orthorhombic O$_{5}$Sc$_{2}$Ti [Pnma]
functional: ML-DFT-HSE06
estimated band-gap energy: 4.77 eV